These calculated values have been blurred a little, so none is exact

formula	space group	case	functional	remark	result
4H-SiC	-	B_Si substitution next to substitutional beryllium on the silicon sublattice	approximate HSE06	-	fixed-charge binding energy for B_Si(-1) + Be_Si(-2) → B_Si–Be_Si(-3) -1.01 eV
HfO2	Pca21	substitutional Y on the Hf site paired with Y occupying one Hf site at nearest-neighbour distance	approximate HSE06	-	charge-neutral pair binding energy 0.92 eV
monoclinic ZrO2	P21/c	N_O-N_O pair	approximate HSE06	-	binding energy (positive if they attract) (between neutral defects) 1.46 eV
β-Ga2O3	-	Be at a Ga site next to a Hf_Ga substitution	approximate HSE06	-	binding energy (positive if they attract) (Be_Ga(0) + Hf_Ga(+1) → Be_Ga–Hf_Ga(+1)) 0.25 eV
zincite (ZnO)	-	In on Zn's site next to a vacancy of Zn	approximate HSE06	-	binding energy when E_F lies at the valence band's top -0.04 eV
2H-WSe2	-	Cl_Se-Re_W complex	approximate HSE06	the donor level of Re_W is probably too deep	binding energy for Cl_Se(+1) + Re_W(+1) → Cl_Se–Re_W(+2) -1.01 eV
cubic InP	F-43m	P_In substitution beside substitutional nitrogen on the phosphorus sublattice	approximate HSE06	-	binding energy with the Fermi level at the valence band's top -0.08 eV
α-quartz SiO2	-	hafnium at a silicon site next to magnesium in place of one silicon atom	approximate HSE06	-	binding energy evaluated at mid-gap -0.37 eV